The following values are all machine-learning estimates of the named functional's results, rather than calculations or measurements. Some random noise has been added.

In ML-r2SCAN+rVV10, the separation energy per unit area (after relaxation, impurity kept on the side that minimizes the energy) associated with Pd(111) on tugarinovite-type MoO2(-101) with Mg at 0.62 monolayer coverage trapped beneath the film (remark: this method has passed no lab check, and failed one on pairs that react) is 2.22 J/m2.
In the case of the Ti interstitial held at a vacant site bordered by three Te in substitutional positions in germanium, the attachment energy (one extra neutral interstitial joining a neutral cluster, positive if bound) from ML-HSE06 is 1.5 eV.
For the interfacial dopant segregation energy of an interface between Be (hcp) and SiGe(001) containing Li at an interstitial site (remark: an idealized interface), ML-r2SCAN yields about -0.58 eV.
In this work, the incremental binding energy (separate cluster and interstitial minus the combined complex, all neutral) for an interstitial Cu atom held at the In3V cluster in Ge at the ML-HSE06 level is 1.6 eV.
For the WGe2/Si(110) heterointerface hosting one vanadium atom in an interstitial position (remark: an idealized interface), the solute segregation energy (energy with the dopant at its preferred interface site less that with it in the semiconductor) expected from ML-r2SCAN is -1.95 eV.
Applied to the nearest-neighbour pair of the Hf_i defect and Fe on the Hf sublattice in HfO2 (Pca21), ML-HSE06 gives the neutral-pair binding energy as about 9.43 eV.
ML-HSE06 defect-pair binding energy (all species neutral, positive for attraction) for Cl on the O sublattice and an extra H atom between lattice sites on neighbouring sites in rutile TiO2: 0.17 eV.
Note on the F_O substitutional defect directly beside the Ti-on-Ge substitution in rutile GeO2 (remark: all defects neutral): pair binding energy with ML-HSE06 is about 0.9 eV.
With ML-HSE06, the binding energy (neutral pair relative to its separate neutral parts, positive if bound) for the 1NN complex of substitutional Te on the O site with a single Si atom replacing In in In2O3 is about 0.46 eV.
Note on the Hf_i defect at the boundary between Si(111) and a film of In (body-centred tetragonal) (remark: an idealized interface): interfacial segregation energy (energy at the preferred interface site, taking the semiconductor interior as zero) with ML-r2SCAN is about -1.2 eV.
Result for vanadium at an interstitial site located at the Ge(111)/TiSi boundary (remark: an idealized interface), ML-r2SCAN level, segregation energy per atom (most stable interface position minus a position inside the semiconductor): -2.2 eV.
With exchange and correlation described by ML-r2SCAN+rVV10, the relaxed separation energy per unit area for V-ended VB2(0001) (aluminium diboride structure) covered first with 13.0 atoms/nm² of S and then with Ru(0001) (remark: this method has passed no lab check, and failed one on pairs that react) is 1.7 J/m².
The ML-r2SCAN number for the bulk-to-interface segregation energy of substitutional Sn on the Si site at the junction of Ga and Si(110) (remark: an idealized interface) is 0.0 eV.
The value we adopt for the ML-HSE06 defect-defect binding energy of a pair of adjacent defects in silicon comprising one F atom in place of a host Si atom and the Au_i defect (remark: all defects neutral) is about 3.5 eV.
For reference, the ML-r2SCAN relaxed separation work (lower of the values for leaving the impurity on the film or on the substrate) for the Co(0001)/PtCoO2(01-12) (delafossite structure) interface with N at a dose of 7.2e14 cm^-2 (remark: not checked against measurements) is 1.80 J/m2.
If ML-r2SCAN+rVV10 is used for TiO2-ended SrTiO3(001) (cubic perovskite structure) covered first with H at a coverage of 0.56 ML and then with Na(110) (remark: this method failed a lab check: a work of adhesion's change between two substrates), the resulting work of separation (relaxed, with the impurity staying on whichever surface gives the lower energy) is 1.7 J/m2.
The ML-r2SCAN interfacial work of separation (both surfaces relaxed, impurity retained by the one that binds it more strongly) for W(110) bonded to IrO2(100) (rutile structure) with S at a dose of 1.4e15 cm^-2 in between (remark: not checked against measurements) is 0.60 J/m².
